All values below are estimates from a machine-learned model of what the named method would give, not calculations or measurements. Some random noise has been added.

Density functional theory with estimated r2SCAN+rVV10 puts the relaxed separation work for the interface between tin(100) and molybdenum dioxide (010) containing 1.2e15 chlorine atoms per square centimetre (remark: this method has passed no lab check, and failed one on pairs that react) at 1.0 J/m^2.
We consider the zinc(0001)/hafnium monosilicide (111) stack with boron at 1/2 monolayer coverage between the layers (remark: not checked against measurements), for which the estimated r2SCAN meta-GGA relaxed interfacial work of separation is 1.5 J/m^2.
With estimated r2SCAN+rVV10, the interfacial work of separation for tin(100) in contact with B-terminated scandium diboride (0001) across an interface containing 12.6 atoms of sulfur per square nanometre (remark: this method has passed no lab check, and failed one on pairs that react) is 0.67 J/m^2.
Our estimated r2SCAN meta-GGA estimate of the relaxed separation work for an overlayer of nickel(001) on Pd-terminated PdCoO2(0001) with oxygen at a dose of 1.4e15 cm^-2 at the buried interface (remark: not checked against measurements) is 2.5 J/m^2.
[estimated r2SCAN meta-GGA] The relaxed work of separation (impurity left on the energetically preferred surface) for a film of tin(100) on tantalum pentoxide (100) with a sheet density of 6.6e14 silicon atoms per cm² at the interface (remark: not checked against measurements) is 0.4 J/m^2.
Estimated work of separation (relaxed separated slabs minus the joined interface, per unit area, with the impurity on its preferred side) for the lead(111)/Ti-terminated Ti2AlC(0001) boundary decorated with titanium at an areal density of 2.8 nm^-2 (remark: this method has passed no lab check, and failed one on pairs that react) (estimated r2SCAN+rVV10): 2.7 J/m^2.
As for the tin(100)-on-zinc oxide (10-10) interface carrying an amount of chromium equivalent to 2/3 ML (remark: this method failed a lab check: a work of adhesion's change between two substrates), the relaxed work of separation (cost per unit area of detaching the film, with the impurity on the more favourable face) with estimated r2SCAN+rVV10 comes out at about 1.6 J/m^2.
We consider a film of beryllium(0001) on Ti-terminated titanium diboride (0001) with nitrogen at 4.7 atoms per nm² at the interface (remark: this method has passed no lab check, and failed one on pairs that react), for which the estimated r2SCAN+rVV10 separation energy per unit area (after relaxation, impurity kept on the side that minimizes the energy) is 4.1 J/m^2.
If estimated r2SCAN meta-GGA is used for the zirconium(0001)/scandium oxide (110) stack with 2.9 atoms/nm² of boron between the layers (remark: not checked against measurements), the resulting separation energy per unit area (after relaxation, impurity kept on the side that minimizes the energy) is 2.0 J/m^2.
As for a layer of titanium nitride (001) on a substrate of B-terminated magnesium diboride (0001) with 3.1e14 atoms/cm² of boron sandwiched between them (remark: this method has passed no lab check, and failed one on pairs that react), the work of adhesion (energy per area to part the interface into relaxed surfaces, leaving the impurity where the energy is lower) with estimated r2SCAN+rVV10 comes out at 2.05 J/m^2.
Checked the estimated r2SCAN meta-GGA relaxed film-substrate work of separation for the antimony(0001)/titanium monosilicide (210) junction incorporating 1.0e15 atoms/cm² of carbon (remark: not checked against measurements) and got 0.1 J/m^2.
For a layer of CuAu(101) on a substrate of yttrium oxyfluoride (0001) with 1.3e15 magnesium atoms per square centimetre sandwiched between them (remark: not checked against measurements), the relaxed work of separation (cost per unit area of detaching the film, with the impurity on the more favourable face) at the estimated r2SCAN meta-GGA level of theory is 0.7 J/m^2.
The value we adopt for the estimated r2SCAN meta-GGA relaxed adhesion energy (work per area to split the interface, minimized over which surface keeps the impurity) of a film of calcium(111) on scandium oxide (110) with an amount of aluminum equivalent to 1.55 ML at the interface (remark: not checked against measurements) is 1.43 J/m^2.
For the relaxed separation work (lower of the values for leaving the impurity on the film or on the substrate) of silver(111)/molybdenum monoboride (112) with an amount of aluminum equivalent to 0.88 ML between film and substrate (remark: not checked against measurements), estimated r2SCAN meta-GGA yields 2.1 J/m^2.
Here the relaxed separation energy per unit area for an interface holding boron at 0.38 monolayer coverage between Al3Sc(111) and niobium monoboride (010) (remark: not checked against measurements) is given by estimated r2SCAN meta-GGA as 3.4 J/m^2.
If you need the relaxed work of separation (impurity left on the energetically preferred surface) for copper(111) on strontium orthotitanate (001) with carbon at 9.3 atoms per nm² between them (remark: this method failed a lab check: a work of adhesion's change between two substrates), estimated r2SCAN+rVV10 gives 1.1 J/m^2.
Next is the tungsten(110)/SrO-terminated strontium titanate (001) stack with 6.6 atoms of carbon per square nanometre between the layers (remark: this method failed a lab check: a work of adhesion's change between two substrates), where estimated r2SCAN+rVV10 puts the relaxed work of separation (cost per unit area of detaching the film, with the impurity on the more favourable face) at 1.1 J/m^2.
With estimated r2SCAN meta-GGA, the relaxed adhesion energy (work per area to split the interface, minimized over which surface keeps the impurity) for tetragonal zirconia-structured zirconia(101) covered first with 1 ML of boron and then with niobium(110) (remark: not checked against measurements) is about 1.3 J/m^2.
